Output of a DFT surrogate for known or invented materials

C$_{12}$H$_{8}$CoN$_{8}$ [P$\bar{1}$] was studied in ML-r2SCAN + SOC, where its spin-splitting strength α in the conduction band equals 0.0000 eV Å.

Within ML-r2SCAN+rVV10 shifted to the HSE06 gap, Rb2NaTlBr6 [P21/c] is found to have an energy at which direct absorption first reaches 1 per micrometre of 2.64 eV.